Surrogate-model predictions

- cubic scandium sesquioxide, gallium at the scandium position neighboring nitrogen at the oxygen position: estimated HSE association energy (positive if bound) for neutral pair from neutral constituents 0.42 eV
- magnesium monoxide (MgO), fluorine at the oxygen position neighboring a copper interstitial defect: ML-predicted HSE association energy (positive if bound) for E_F at midgap -0.3 eV
- elemental silicon (Si), hydrogen interstitial defect neighboring a nickel interstitial defect: ML-HSE association energy (positive if bound) for (H_i–Ni_i)′ from H_i′ + Ni_i^{×} 0.6 eV
- alpha-quartz SiO2 (P3221), Be on Si's site next to interstitial Li: ML-estimated HSE association energy (positive if bound) for neutral pair from neutral constituents 7.25 eV
- ZnTe (F-43m), C on Te's site next to Mg on Zn's site: estimated HSE association energy (positive if bound) for (C_Te–Mg_Zn)′′ from C_Te′′ + Mg_Zn^{×} 0.29 eV
- zinc monoxide (ZnO), barium at the zinc position neighboring a missing oxygen atom: estimated HSE association energy (positive if bound) for E_F at the CBM 0.57 eV
- anatase (titanium(IV) oxide), phosphorus at the oxygen position neighboring yttrium at the titanium position: ML-predicted HSE association energy (positive if bound) for (P_O–Y_Ti)^{••••••} from P_O^{•••••••} + Y_Ti′ 0.86 eV
- wurtzite AlN (P63mc), C on N's site next to Cd on Al's site: estimated HSE association energy (positive if bound) for (C_N–Cd_Al)′ from C_N^{×} + Cd_Al′ 0.64 eV